Machine-learning estimates for real and hypothetical materials

ML-r²SCAN predicts that Na9Pu6U3Po18S [Pmmm] has an electron band mass of 7.5 m₀.

ML-r²SCAN+rVV10 predicts that C2H8N4O6Hg [P-1] has an electron band mass of 3.7 m₀.

ML-r²SCAN predicts that C14H8N6O4Pb [P21212] has an electron band mass of 6.0 m₀.

ML-r²SCAN gives GeGaSeS [I2_12_12_1] an electron band mass of 0.63 m₀.

ML-r²SCAN gives Rb2Al2As2O7 [P-3m1] an electron band mass of 1.06 m₀.

ML-r²SCAN+rVV10 gives Hg3AsSe4Br [P6_3mc] an electron band mass of 0.30 m₀.

ML-r²SCAN predicts that ScCrTeO6 [P321] has an electron band mass of 1.28 m₀.

ML-r²SCAN+U gives Li2CrP2O7 [P2_1] an electron band mass of 11.8 m₀.